{"formula": "KTlAuBr₇", "sg": "P3m1", "xc": "ML-hybrid DFT (HSE06)", "estimated bandgap energy [eV]": 1.72}
{"formula": "V6RuIr5", "sg": "Cmmm", "xc": "ML-hybrid DFT (HSE06)", "estimated bandgap energy [eV]": 0.00}
{"formula": "K₅Sm₄Si₄O₁₆F", "sg": "I4̄", "xc": "ML-hybrid DFT (HSE06)", "remark": "4f levels left out", "estimated bandgap energy [eV]": 6.55}
{"formula": "ScGaS₂", "sg": "P6₃/mmc", "xc": "ML-hybrid DFT (HSE06)", "estimated bandgap energy [eV]": 0.86}
{"formula": "AsCl₇", "sg": "P1", "xc": "ML-hybrid DFT (HSE06)", "estimated bandgap energy [eV]": 2.94}
{"formula": "(NH4)2MoO4", "sg": "C2/m", "xc": "ML-hybrid DFT (HSE06)", "estimated bandgap energy [eV]": 5.51}
{"formula": "Nb₄Ag₆Hg₃Ge₄Se₂₀", "sg": "Immm", "xc": "ML-hybrid DFT (HSE06)", "estimated bandgap energy [eV]": 0.35}
{"formula": "MgTi₂O₅", "sg": "Cmcm", "xc": "ML-DD-r²SCANH with spin-orbit coupling", "estimated bandgap energy [eV]": 5.37}
{"formula": "Ba₂TeO₅", "sg": "Fmm2", "xc": "ML-hybrid DFT (HSE06)", "estimated bandgap energy [eV]": 4.16}
{"formula": "Sr₇CaTi₆Ir₂O₂₄", "sg": "P2", "xc": "ML-hybrid DFT (HSE06)", "estimated bandgap energy [eV]": 1.28}
{"formula": "PbTcO4Cl", "sg": "P-62m", "xc": "ML-hybrid DFT (HSE06)", "estimated bandgap energy [eV]": 3.58}
{"formula": "SrGeS₂", "sg": "P2₁/c", "xc": "ML-hybrid DFT (HSE06)", "estimated bandgap energy [eV]": 2.28}
{"formula": "Li₂Hg₅P₂S₁₁", "sg": "P6₃mc", "xc": "ML-hybrid DFT (HSE06)", "estimated bandgap energy [eV]": 2.32}
{"formula": "C₁₂H₁₁CuIN₃S₂", "sg": "P1̄", "xc": "ML-hybrid DFT (HSE06)", "estimated bandgap energy [eV]": 2.67}
{"formula": "AlSi₂C₂N", "sg": "Pmn2₁", "xc": "ML-hybrid DFT (HSE06)", "estimated bandgap energy [eV]": 3.06}
{"formula": "KMo₃S₃", "sg": "P6₃/m", "xc": "ML-hybrid DFT (HSE06)", "estimated bandgap energy [eV]": 0.00}
{"formula": "KRbBiF₆", "sg": "Cmmm", "xc": "ML-hybrid DFT (HSE06)", "estimated bandgap energy [eV]": 1.13}
{"formula": "GaB₃As₄", "sg": "I4̄2m", "xc": "ML-G0W0 with spin-orbit coupling", "estimated bandgap energy [eV]": 1.53}
{"formula": "Ca₂BaAlF₉", "sg": "P1̄", "xc": "ML-hybrid DFT (HSE06)", "estimated bandgap energy [eV]": 9.41}
{"formula": "Ga₅Sb₃O₁₂", "sg": "Ia3̄d", "xc": "ML-hybrid DFT (HSE06)", "estimated bandgap energy [eV]": 3.93}
{"formula": "K₃Cs(SeS)(CO₃)", "sg": "P1", "xc": "ML-hybrid DFT (HSE06)", "estimated bandgap energy [eV]": 3.03}
{"formula": "Ba₂MgCoV₂F₁₄", "sg": "C2/c", "xc": "ML-hybrid DFT (HSE06)", "estimated bandgap energy [eV]": 3.37}
{"formula": "Tl3SbBr6", "sg": "P21/c", "xc": "ML-hybrid DFT (HSE06)", "estimated bandgap energy [eV]": 2.48}
{"formula": "CsMnHP₃O₁₀", "sg": "C2", "xc": "ML-hybrid DFT (HSE06)", "estimated bandgap energy [eV]": 2.88}
{"formula": "SrCaCdP₂", "sg": "Cmc2₁", "xc": "ML-hybrid DFT (HSE06)", "estimated bandgap energy [eV]": 1.63}
{"formula": "Zr₃NbCuTeSe₅", "sg": "Cmmm", "xc": "ML-hybrid DFT (HSE06)", "estimated bandgap energy [eV]": 0.00}
{"formula": "MgCdHg2Se2O2", "sg": "C222", "xc": "ML-GW (G0W0 from HSE06)", "estimated bandgap energy [eV]": 1.11}
{"formula": "ZnInAlSnO₆", "sg": "R3", "xc": "ML-hybrid DFT (HSE06)", "estimated bandgap energy [eV]": 3.71}
{"formula": "LaDyAl₂O₆", "sg": "Pmn2₁", "xc": "ML-hybrid DFT (HSE06)", "remark": "4f levels left out", "estimated bandgap energy [eV]": 6.48}
{"formula": "Mn4H3BrFN3", "sg": "P21/c", "xc": "ML-hybrid DFT (HSE06)", "estimated bandgap energy [eV]": 2.69}
{"formula": "Ba₂CaCo₂O₆", "sg": "R3̄m", "xc": "ML-hybrid DFT (HSE06)", "estimated bandgap energy [eV]": 3.31}
{"formula": "Na₂ZrO₂Te", "sg": "C2/m", "xc": "ML-hybrid DFT (HSE06)", "estimated bandgap energy [eV]": 2.37}